# Output of a DFT surrogate (not calculations)

| crystal | theory | remark | separation work [J m-2] |
|---|---|---|---|
| Pnma NiGe(001) on R-3 In6WO12(11-20) | ML-r2SCAN+rVV10 | this method failed a lab check | 1.57 |
| Si(110) [Fd3̄m]/AlNbO₄(110) [C2/m] | ML-r2SCAN+rVV10 | this method failed a lab check | 1.28 |
| BiCuS₂(001) [Pnma]/Rb₂Te(110) [Fm3̄m] | ML-r2SCAN+rVV10 | this method failed a lab check | 0.53 |
| Ca(111) [Fm3̄m]/SnS₂(0001) [P3̄m1] | ML-r2SCAN+rVV10 | this method failed a lab check | 3.97 |
| TiSe₂(0001) [P3̄m1]/BaTe₃(100) [P4̄2₁m] | ML-r2SCAN+rVV10 | this method failed a lab check | 0.23 |
| Sb₂Te(0001) [P3̄m1]/CsS(101) [Immm] | ML-r2SCAN+rVV10 | this method failed a lab check | 0.24 |
| I4/mmm Ca4P2O(001) on P4/nmm Bi2OS2(001) | ML-r2SCAN+rVV10 | this method failed a lab check | 0.74 |
| Pnma Pt2Ge3(100) on I4/mmm Pa(110) | ML-r2SCAN+rVV10 | this method failed a lab check | 3.46 |
| Fm-3m Co2MnAl(100) on F-43m ZnSe(100) | ML-r2SCAN+rVV10 | this method failed a lab check | 2.10 |
| WS₂(0001) [P6₃/mmc]/LaAlO₃(100) [Pm3̄m] | ML-r2SCAN+rVV10 | this method failed a lab check | 0.52 |
| RuAl(110) [Pm3̄m]/Ta₂O₅(100) [C2/c] | ML-r2SCAN+rVV10 | this method failed a lab check | 1.46 |
| I4/mmm Gd2BiO2(103) on P4/nmm AgLaOS(001) | ML-r2SCAN+rVV10 | this method failed a lab check | 1.34 |
| MgGeN₂(010) [Pna2₁]/RbDyO₂(0001) [R3̄m] | ML-r2SCAN+rVV10 | this method failed a lab check | 0.32 |
| Ni(111) [Fm3̄m]/Ba₂OTe(001) [P4/nmm] | ML-r2SCAN+rVV10 | this method failed a lab check | 1.02 |
| PrAlO₃(112̄0) [R3̄c]/SmSI(0001) [R3̄m] | ML-r2SCAN+rVV10 | this method failed a lab check | 0.27 |
| GeAsSe(001) [Pnna]/HfO₂(010) [Pbca] | ML-r2SCAN+rVV10 | this method failed a lab check | 0.55 |
| Ba₃SiO₅(001) [I4/mcm]/InSe(0001) [P6₃/mmc], coincidence cell 2 | ML-r2SCAN+rVV10 | this method failed a lab check | 0.39 |
| Bi₂OS₂(001) [P4/nmm]/ScVO₄(101) [I4₁/amd] | ML-r2SCAN+rVV10 | this method failed a lab check | 0.50 |
| SrZrO₃(001) [Pnma]/PdSe₂(001) [Pbca] | ML-r2SCAN+rVV10 | this method failed a lab check | 0.51 |
| Im-3m Ta(110) on Pm-3m LuPd(110) | ML-r2SCAN+rVV10 | this method failed a lab check | 3.28 |
| RbLuSe₂(112̄0) [R3̄m]/Sb₂Te₂Se(0001) [R3̄m] | ML-r2SCAN+rVV10 | this method failed a lab check | 0.31 |
| SrZn₂As₂(0001) [P3̄m1]/NdHg(110) [Pm3̄m] | ML-r2SCAN+rVV10 | this method failed a lab check | 1.66 |
| R-3m Bi2Se3(0001) on Fm-3m Na2O(111) | ML-r2SCAN+rVV10 | this method failed a lab check | 0.31 |
| Fm-3m KCl(110) on P3221 SiO2(10-10), fit 3 | ML-r2SCAN+rVV10 | this method failed a lab check | 1.14 |
| PrOBr(001) [P4/nmm]/SrTiO₃(100) [Pm3̄m] | ML-r2SCAN+rVV10 | this method failed a lab check | 0.44 |
| Mo₃Si(100) [Pm3̄n]/Ti₂AlC(0001) [P6₃/mmc] | ML-r2SCAN+rVV10 | this method failed a lab check | 4.57 |
| TaS₃(101̄) [P2₁/m]/Ba₂PCl(0001) [R3̄m] | ML-r2SCAN+rVV10 | this method failed a lab check | 0.30 |
| Ag(111) [Fm3̄m]/Sn(110) [Fd3̄m], coincidence cell 4 | ML-r2SCAN+rVV10 | this method failed a lab check | 1.51 |
| CoAl(110) [Pm3̄m]/Ti₂O₃(011̄2) [R3̄c] | ML-r2SCAN+rVV10 | this method failed a lab check | 1.95 |
| YSi₂(001) [I4₁/amd]/LaCuOSe(102) [P4/nmm] | ML-r2SCAN+rVV10 | this method failed a lab check | 1.09 |
| Ag₂O₃(010) [Fdd2]/Cd₂GeAs₄(001) [Pnma] | ML-r2SCAN+rVV10 | this method failed a lab check | 3.73 |
| NaH(100) [Fm3̄m]/YSi₂(001) [I4₁/amd] | ML-r2SCAN+rVV10 | this method failed a lab check | 0.59 |